Compound	Space group	Theory	Mean sound speed [km/s]
HfS	P6̄m2, #187	ML-r2SCAN	3.51